Machine-learning estimates, not calculations

surrogate HSE06 run on monoclinic HfO2, complex formed by rhenium replacing hafnium and tantalum replacing hafnium finished: binding energy of the complex (energy cost of separating the pair) for Fermi level at the host's own trapped hole's level = -0.52 eV